# Output of a DFT surrogate for possibly hypothetical materials

With ML-r2SCAN meta-GGA, we obtain for Sr₆GeRu₃SbO₁₈ in P1 a CBM effective mass of 4.4 m0. With ML-r2SCAN meta-GGA, we obtain for RhPd₃Cu₂ in P4/mmm a ΔHf of -0.02 eV/atom. Calculations on CdSiP₂ chalcopyrite (absolute temperature 300 K) with ML-r2SCAN meta-GGA yield a phonon thermal conductivity of the isotopically pure crystal of 13.4 W/m·K. With ML-r2SCAN meta-GGA, we obtain for NiBi₂/InGaP₂(001) an interface energy of 0.44 J/m2. With ML-r2SCAN+rVV10, we obtain for (In₂O₃)₀.₂₃₅(SnO₂)₀.₄₅₇(MgO)₀.₃₀₉ glass (remark: a learned potential made the glass) a formation energy per atom (E_form) of -2.00 eV/atom. Calculations on CaMn(PO₄)F₂ in P2₁/c with ML-HSE06 hybrid DFT yield an ion-clamped dielectric constant of 2.90. Calculations on the MgScReN₄ (010) surface in Aea2 with ML-r2SCAN meta-GGA yield an E_vac − E_VBM of 5.39 eV. With ML-r2SCAN+D3, we obtain for La₃Sb₄₅Te₆S₄₆ glass (remark: a learned potential made the glass) an estimated Eg (without band tails) of 1.48 eV.